{"formula": "Cu2HgGeS4", "sg": "C2221", "xc": "ML-DFT (r2SCAN)", "Poisson ratio": 0.33}
{"formula": "TiRuRhIn", "sg": "F-43m", "xc": "ML-DFT (r2SCAN)", "Poisson ratio": 0.29}
{"formula": "BAsTe", "sg": "P4/nmm, #129", "xc": "ML-r²SCAN+rVV10", "Poisson ratio": 0.20}
{"formula": "europium dysprosium silicide Eu3Dy2Si3", "sg": "I422, #97", "xc": "ML-DFT (r2SCAN)", "Poisson ratio": 0.23}
{"formula": "Li2CoCuAg2Ge2", "sg": "Pn-3m, #224", "xc": "ML-DFT (r2SCAN)", "Poisson ratio": 0.32}
{"formula": "LaTi2V2B2N3", "sg": "I4/mmm, #139", "xc": "ML-DFT (r2SCAN)", "Poisson ratio": 0.25}
{"formula": "calcium tin germanide CaSnGe", "sg": "P3m1, #156", "xc": "ML-DFT (r2SCAN)", "Poisson ratio": 0.24}
{"formula": "silver magnesium nickel selenide AgMgNi4Se8", "sg": "F-43m, #216", "xc": "ML-DFT (r2SCAN)", "Poisson ratio": 0.37}